Estimated by a model fitted to DFT

When Cd occupying one Hf site and the Lu-on-Hf substitution side by side in monoclinic HfO2 is calculated with ML-estimated HSE06 (remark: shallow levels aren't counted), the thermodynamic charge transition level (+1/0) from the valence band is 0.3 eV.